Surrogate-model predictions

Compound  Space group  System  Theory  Result
HfO2  P21/c  Fe migration by the interstitial mechanism, monoclinic, charge 0  ML-estimated r2SCAN meta-GGA  migration barrier 2.33 eV
4H-SiC  P63mc  B on Si's site next to F on C's site  estimated HSE06 hybrid DFT  binding energy E$_{b}$ for Fermi energy at mid-gap (energy cost of separating the pair) 2.22 eV